Estimated by a model fitted to DFT

- tetragonal Cu2ZnSnSe4(100)/cubic SrTiO3(110) stack: surrogate r²SCAN+rVV10 work of separation (WoS) 0.44 J/m2
- orthorhombic RuSb2(110)/hexagonal WSe2(0001) stack: surrogate r²SCAN+rVV10 work of separation (WoS) 0.33 J/m2
- hexagonal WSe2(0001)/4H SiC(10-10) stack: surrogate r²SCAN+rVV10 work of separation (WoS) 0.51 J/m2
- tetragonal Nb3Si2(100)/tetragonal BaMoO4(101) stack: surrogate r²SCAN+rVV10 (remark: this method failed a lab check: work of separation) work of separation (WoS) 1.59 J/m2
- cubic AuZn(100)/hexagonal TaB2(10-11) stack: surrogate r²SCAN+rVV10 work of separation (WoS) 2.43 J/m2
- orthorhombic BaH2(001)/tetragonal Pr2O2Te(101) stack: surrogate r²SCAN+rVV10 work of separation (WoS) 0.96 J/m2
- hexagonal Zr(0001)/wurtzite-derived Mg2PN3(100) stack: surrogate r²SCAN+rVV10 (remark: this method failed a lab check: work of separation) work of separation (WoS) 1.95 J/m2
- P42/nmc ZrO2(001) on Fd-3m MgAl2O4(100): surrogate r²SCAN+rVV10 work of separation (WoS) 3.08 J/m2
- tetragonal Ta2B(101)/tetragonal W2B(001) stack: surrogate r²SCAN+rVV10 work of separation (WoS) 5.76 J/m2
- tetragonal TlInSe2(211)/rhombohedral CaCN2(01-12) stack: surrogate r²SCAN+rVV10 work of separation (WoS) 0.55 J/m2
- cubic K2PtCl6(100)/rhombohedral BaSiF6(10-10) stack: surrogate r²SCAN+rVV10 work of separation (WoS) 0.47 J/m2
- trigonal BaMg2P2(0001)/orthorhombic SrCaSi(100) stack: surrogate r²SCAN+rVV10 work of separation (WoS) 1.07 J/m2
- orthorhombic PbCl2(100)/cubic ScPdSb(110) stack: surrogate r²SCAN+rVV10 work of separation (WoS) 1.01 J/m2
- P6/mmm TiB2(10-11) on Pnma ThSe2(101): surrogate r²SCAN+rVV10 (remark: this method failed a lab check: work of separation) work of separation (WoS) 1.27 J/m2
- R-3m Bi3Se4(0001) on Cmcm VB(001): surrogate r²SCAN+rVV10 work of separation (WoS) 2.01 J/m2
- orthorhombic CrB(111)/kagome CoSn(10-10) stack: surrogate r²SCAN+rVV10 work of separation (WoS) 3.19 J/m2
- Sb2O3(100) covered by Cr(110): surrogate r²SCAN+rVV10 (remark: this method failed a lab check: a work of adhesion's change between two substrates) interfacial cleavage energy 0.88 J/m2
- orthorhombic BaPbO3(001)/orthorhombic NiFe2O4(100) [spinel (110)] stack: surrogate r²SCAN+rVV10 work of separation (WoS) 2.64 J/m2
- cubic MgAl2O4(100)/monoclinic Ba2ZnO3(001) stack: surrogate r²SCAN+rVV10 work of separation (WoS) 2.14 J/m2
- hexagonal BeO(11-20)/orthorhombic LiC(101) stack: surrogate r²SCAN+rVV10 work of separation (WoS) 0.38 J/m2
- orthorhombic Ru5Si3(010)/orthorhombic YGe3(001) stack: surrogate r²SCAN+rVV10 work of separation (WoS) 3.05 J/m2
- Fm-3m Al(110) on Fm-3m PtIn2(110): surrogate r²SCAN+rVV10 work of separation (WoS) 1.87 J/m2
- orthorhombic Ag2GeS3(110)/monoclinic TaON(11-1) stack: surrogate r²SCAN+rVV10 work of separation (WoS) 0.88 J/m2
- Pnma SrH2(100) on Pna21 CdP2(100): surrogate r²SCAN+rVV10 work of separation (WoS) 0.78 J/m2
- cubic SrF2(110)/orthorhombic KNbO3(100) stack: surrogate r²SCAN+rVV10 work of separation (WoS) 0.42 J/m2
- cubic YPt3(100)/pyrite-type PdSb2(100) stack: surrogate r²SCAN+rVV10 work of separation (WoS) 2.68 J/m2
- P63/mmc Sr(0001) on Im-3m Mo(110): surrogate r²SCAN+rVV10 work of separation (WoS) 2.08 J/m2
- Im-3m Na(100) on R-3m PtCoO2(0001): surrogate r²SCAN+rVV10 work of separation (WoS) 3.53 J/m2
- hexagonal La(0001)/trigonal BaMg2As2(0001) stack: surrogate r²SCAN+rVV10 (remark: this method failed a lab check: work of separation) work of separation (WoS) 1.32 J/m2
- tetragonal WSi2(001)/cubic PbTe(100) stack: surrogate r²SCAN+rVV10 (remark: this method failed a lab check: work of separation) work of separation (WoS) 1.24 J/m2
- orthorhombic SrZrO3(101)/cubic CaSe(100) stack: surrogate r²SCAN+rVV10 work of separation (WoS) 1.4 J/m2
- orthorhombic SrRuO3(010)/cubic LaRh2(110) stack: surrogate r²SCAN+rVV10 work of separation (WoS) 3.19 J/m2